# Machine-learning estimates for materials that may not exist (not simulated directly)

[ML-r²SCAN] CaIn2O4 [Pnma], (101) surface plane: E_vac − E_VBM = 5.75 eV
[ML-r²SCAN] K9HfNb3Pt3S20 [P-1], (001) surface plane: E_vac − E_VBM = 4.62 eV
[ML-r²SCAN] RbAlP [C2/m], (20-1) surface: E_vac − E_VBM = 1.76 eV
[ML-r²SCAN] Li2Cd2Ag4HgTe6 [Pc], (010) surface plane: E_vac − E_VBM = 5.34 eV
[ML-r²SCAN] Be5SeS4 [I-4], (210) surface: E_vac − E_VBM = 6.58 eV
[ML-r²SCAN+D4] GaCsTe3 [P21], (100) surface: E_vac − E_VBM = 4.52 eV
[ML-r²SCAN] CsSc4Zr8N15 [C2/m], (20-1) surface: E_vac − E_VBM = 3.20 eV
[ML-r²SCAN+rVV10] AlSb [P6_3mc], (10-10) surface plane: E_vac − E_VBM = 5.09 eV
[ML-r²SCAN] CdBePo2 [R32], (0001) surface: E_vac − E_VBM = 5.00 eV
[ML-r²SCAN+rVV10] Ge3O3N2 [Cmcm], (110) surface: E_vac − E_VBM = 6.79 eV
[ML-r²SCAN+rVV10] ZnI2 [Ibam], (010) surface plane: E_vac − E_VBM = 6.56 eV
[ML-r²SCAN] NiGeF6 [R-3], (01-12) surface: E_vac − E_VBM = 9.23 eV
[ML-r²SCAN] CaBi2O4 [C2/m], (100) surface plane: E_vac − E_VBM = 4.76 eV
[ML-r²SCAN] Li2YNpO6 [R-3], (2-1-13) surface plane: E_vac − E_VBM = 6.16 eV
[ML-r²SCAN] K2MgTe2 [Ibam], (010) surface plane: E_vac − E_VBM = 4.24 eV
[ML-r²SCAN] AgCdGaS3 [Cm], (40-1) surface plane: E_vac − E_VBM = 6.01 eV
[ML-r²SCAN] LiGdW2O8 [P-4b2], (110) surface plane: E_vac − E_VBM = 7.87 eV
[ML-r²SCAN+rVV10] MgBi6As4Se4 [F-43m], (110) surface plane: E_vac − E_VBM = 4.76 eV
[ML-r²SCAN] Cu4ZrTe4 [I-42m], (102) surface plane: E_vac − E_VBM = 4.85 eV
[ML-r²SCAN] Ba2MgGa2P4 [C2/m], (001) surface: E_vac − E_VBM = 2.34 eV
[ML-r²SCAN+U] Na2MoO3 [P-1], (001) surface plane: E_vac − E_VBM = 1.95 eV
[ML-r²SCAN] CaV2O6 [P2_1/c], (11-1) surface plane: E_vac − E_VBM = 7.38 eV
[ML-r²SCAN+rVV10] Cs2RbAcBr6 [P21/c], (001) surface: E_vac − E_VBM = 6.33 eV
[ML-r²SCAN] ordered Zr0.25Hf0.75O2 [P2/m], (20-1) surface plane: E_vac − E_VBM = 7.37 eV
[ML-r²SCAN] ZnAl2GeSb4 [I-4], (301) surface plane: E_vac − E_VBM = 4.82 eV
[ML-r²SCAN] C8H5CrNO3 [P2_1/c], (001) surface plane: E_vac − E_VBM = 5.32 eV
[ML-r²SCAN] K2S3O6 [Pnma], (101) surface plane: E_vac − E_VBM = 5.63 eV
[ML-r²SCAN+rVV10] Cd2GeTe4 [P-42m], (001) surface plane: E_vac − E_VBM = 5.13 eV
[ML-r²SCAN] Ac2MgGeSe6 [R32], (10-11) surface plane: E_vac − E_VBM = 5.47 eV
[ML-r²SCAN] BaY2ZnO5 [I4/mcm], (102) surface plane: E_vac − E_VBM = 4.61 eV
[ML-r²SCAN] SrCd2ZnO4 [I-42m], (102) surface: E_vac − E_VBM = 4.84 eV
[ML-r²SCAN] Cs4TiO8 [C2/m], (20-1) surface plane: E_vac − E_VBM = 3.20 eV